The following values are all machine-learning estimates of the named functional's results, rather than calculations or measurements. Some random noise has been added.

What does surrogate HSE06 give for the binding energy (positive if they attract) (between neutral defects) of Ru on Ge's site next to Sb on Si's site in zinc-blende SiGe (F-43m, an ordered alloy)? 1.6 eV.
In surrogate HSE06, the total cluster binding energy associated with a vacancy with three Ga and one Zn on neighbouring lattice sites in germanium (remark: all defects neutral) is 3.1 eV.
With the surrogate HSE06 functional, the binding energy E_b (neutral pair from neutral constituents, positive if bound) for a defect pair of the S interstitial and a Ru substitutional in Ge (germanium) works out to 1.25 eV.
Applied to a carbon dopant on a silicon site paired with a magnesium dopant on a germanium site in zincblende SiGe (atomically ordered alloy), surrogate HSE06 gives the association energy (energy released on pairing) for neutral pair from neutral constituents as about 1.51 eV.
In surrogate HSE06, the attachment energy (one extra neutral interstitial joining a neutral cluster, positive if bound) associated with an extra C atom between lattice sites attached to the vacancy-centred InV cluster in Si is 5.5 eV.
The predicted binding energy (positive if they attract) (between neutral defects) for the Pd_Si-Co_Si associate in Si, using surrogate HSE06, is 0.29 eV.
Using surrogate HSE06, we find that the pairing energy for neutral defects (energy released on pairing) for Mg on Ge's site next to interstitial Au in zinc-blende SiGe (F-43m, an ordered alloy) is 3.2 eV.
[surrogate HSE06] The interstitial trapping energy for diamond-cubic germanium (Fd-3m) containing one Cl atom in an interstitial position attached to a vacancy decorated with four As on adjacent substitutional sites (remark: all defects neutral) is about 1.2 eV.
Note that the surrogate HSE06 E$_b$ for neutral defects (energy cost of separating the pair) for the $\mathrm{Ag_{i}}$–$\mathrm{Sn_{Ge}}$ complex in α-Ge is 0.37 eV.
In this work, the association energy (neutral defects, positive = bound) for the Cr–Ru complex (Cr_i–Ru_i) in zinc blende Si0.5Ge0.5 (ordered alloy structure) at the surrogate HSE06 level is 0.9 eV.
For a system consisting of O on Si's site next to interstitial Zr in zinc-blende SiGe (F-43m, an ordered alloy), the surrogate HSE06 binding energy (positive if they attract) (between neutral defects) is 3.11 eV.
